Calculated results with some random noise added

Within approximate HSE06, N on the O site paired with Y replacing a Hf atom in HfO2 in Pca21 (remark: N_O–Y_Hf(+4) has rearranged away from the named sites; N_O–Y_Hf(+4) may not be converged; the host may rearrange around N_O(+5); N_O(+5) may not be converged) is found to have a binding energy (positive if they attract) (N_O(+5) + Y_Hf(-1) → N_O–Y_Hf(+4)) of 0.52 eV.

A N interstitial beside a H atom at an interstitial site in wurtzite GaN was studied in approximate HSE06, where its binding energy, neutral complex from neutral partners equals 3.18 eV.

The nearest-neighbour pair of a single Na interstitial and the Al_Si substitutional defect in diamond cubic Si was studied in approximate HSE06, where its binding energy (positive if they attract) (between neutral defects) equals 1.98 eV.